At the ML-r2SCAN+rVV10 level, Fm-3m CaF2(111) deposited on I4/mmm Li2CN2(101) shows a minimum distance across the interface d_min of 1.88 Å.
According to ML-r2SCAN+U, TmCoS3 (space group Pnma) has a highest zone-center longitudinal optical phonon frequency of 383 cm^-1.
According to ML-r2SCAN+rVV10, Cr2MoSe5 (space group P312, #149) has a magnitude of the spin polarization at the Fermi level of 80.5 %.
According to ML-DFT (r2SCAN), RbAl3(SO4)2(OH)6 (space group R-3m, #166) has a heat capacity per unit mass at constant volume and 298 K of 0.782 kJ/(kg K).
According to ML-r2SCAN+rVV10, ZrCoNi2P (space group Pmma) has a magnitude of the spin polarization at the Fermi level of 1.2 %.
According to ML-DFT (r2SCAN), Mg10Ga2Ge5Pt (space group I4/mmm) has a maximum Drude plasma frequency of 4.41 eV.
At the ML-r2SCAN+rVV10 level, GaCoNiBi2Pd (space group R-3m, #166) shows an unscreened Drude plasma frequency ħω_p of 4.24 eV.
According to ML-r2SCAN shifted to the HSE06 gap, FrKB8O12F2 (space group P321) has an Abbe number V_d of 86.
According to ML-DFT (r2SCAN), MgBa4S5 (space group C2/m) (at 300 K) has a lattice thermal conductivity κ_L of 1.64 W/(m K).
According to ML-DFT (r2SCAN), Fe2CoNi5 (space group Pbam) has a product of resistivity and electron mean free path along the most favourable axis of 9.5 ×10⁻¹⁶ Ω m².
At the ML-r2SCAN+rVV10 level, CuGa3As2Te2 (space group P-4m2, #115) shows an average volume per atom of 24.8 Å³ per atom.
At the ML-DFT (r2SCAN) level, HgBeS2 (space group Pmn21, #31) shows a polaronic hole mass of 0.77 m_0.
At the ML-DFT (r2SCAN) level, NaNdTi2O6 (space group Pmc21, #26) shows a shear-wave speed c_s of 3.96 km s⁻¹.
At the ML-DFT (r2SCAN) level, HfTiIr (space group P4332, #212) shows a stiffness matrix element C11 of 290 GPa.
At the ML-r2SCAN+rVV10 level, amorphous Sb31Nb15As8Ta46 (remark: a learned potential made the glass) shows a mean coordination of 10.0.
At the ML-hybrid DFT (HSE06) level, the (10-1) face of La3ScN4 (space group P2/c, #13) (from the bulk band edges) shows an electron affinity (EA) of 2.06 eV.